1. cubic C1 La3 Pb1(210) (space group Pm3̄m): ML-r²SCAN specific surface energy 0.91 J/m²
2. ReSb on an a-HfO₂ substrate: ML-r²SCAN (remark: a learned potential made the glass; this method failed a lab check) effective work function of the metal on the dielectric 4.59 eV
3. glassy Al₃₉C₆₁ (2.476 g/cc): ML-r²SCAN (remark: a learned potential made the glass) ε(0) 14.1
4. trigonal Al3 Cu1 O5 (space group P31m): ML-r²SCAN estimated Eg 2.17 eV
5. Ga₀.₆₈₇₅Al₀.₃₁₂₅Sb/In₀.₆₂₅Al₀.₃₇₅As₀.₆₂₅P₀.₃₇₅, strained to GaSb (001): ML-HSE06 with spin–orbit coupling (remark: this method failed a lab check) barrier height for electrons going from Al₀.₃₁₂₅Ga₀.₆₈₇₅Sb to In₀.₆₂₅Al₀.₃₇₅As₀.₆₂₅P₀.₃₇₅ -0.57 eV
6. amorphous Ge20Sb9S71: an ML model of a learned potential density (d) 2.72 g/cm³
7. Fm-3m CrN(100) on Fm-3m Li2Se(111), fit 4: ML-r2SCAN+rVV10 (remark: this method failed a lab check) work per unit area to separate the interface into two free surfaces 0.63 J/m²
8. monoclinic Au12 Bi10 Te15 Ti8 (space group C2/m): ML-r2SCAN+rVV10 bare plasma frequency ωpl 1.54 eV